Compound & Functional & Remark & Conduction band offset E$_c$(second layer) − E$_c$(first layer) [eV] \\
\hline
junction between In$_{0.25}$Al$_{0.125}$Ga$_{0.625}$As and ZnCdSe (Zn fraction 0.5), strained to InP (001) & ML-HSE06 + SOC & this method failed a lab check & 0.02 \\